Surrogate-model predictions

According to ML-HSE06 hybrid DFT, Ni on C's site next to S on C's site in 4H-SiC (space group P63mc) (remark: shallow levels aren't counted) has a double donor level (+2/+1) above E$_{v}$ of 1.19 eV.

At the ML-HSE06 hybrid DFT level, C on Hf's site next to Sn on Hf's site in monoclinic HfO2 (space group P21/c) (remark: shallow levels aren't counted) shows a transition level (0/-2) above E$_{v}$ of 4.05 eV.